Estimates for ideal, clean interfaces

crystal & method & remark & ideal work of separation [J/m2] \\
\hline
P4/mmm FePd(101)/I4/mmm Pr$_{2}$O$_{2}$Te(103) & estimated r2SCAN+rVV10 & this method failed a lab check: work of separation & 1.48 \\
I4/mmm TiGa$_{3}$(112)/R$\bar{3}$ ZnTiO$_{3}$(10$\bar{1}$4) & estimated r2SCAN+rVV10 & this method failed a lab check: work of separation & 1.19 \\
Pnma SrNbO3(100) on Fm-3m Pt(100) & estimated r2SCAN+rVV10 & - & 3.76 \\
P6/mmm HfB2(0001) on P-62m Pd2Si(11-21) & estimated r2SCAN+rVV10 & - & 4.31 \\
Pd(111) on RuO2(101) (rutile structure) & estimated r2SCAN+rVV10 & this method has passed no lab check, and failed one on pairs that react & 2.07 \\
Rh(001) bonded to Ta-terminated Ta$_{2}$AlC(0001) & estimated r2SCAN+rVV10 & this method has passed no lab check, and failed one on pairs that react & 6.68 \\
P6$_{3}$mc ZnO(0001)A/F$\bar{4}$3m BAs(111)A & estimated r2SCAN+rVV10 & - & 3.17 \\
Fm-3m LiF(100) on Aem2 Bi2TeO5(100) & estimated r2SCAN+rVV10 & - & 0.36 \\
Pm$\bar{3}$m ScAl$_{3}$(100)/I4/mmm Sr$_{3}$Ti$_{2}$O$_{7}$(001) & estimated r2SCAN+rVV10 & this method failed a lab check: work of separation & 1.92 \\
P$\bar{6}$m2 NbN(10$\bar{1}$1)/I4/mcm Ni$_{2}$B(101) & estimated r2SCAN+rVV10 & - & 4.06 \\
I4/mcm Hf$_{2}$Si(211)/P4/mmm MnPd(001) & estimated r2SCAN+rVV10 & - & 3.66 \\
P6$_{3}$mc KSnAs(10$\bar{1}$0)/P6$_{3}$/mmc LaSeF(10$\bar{1}$0) & estimated r2SCAN+rVV10 & - & 0.48 \\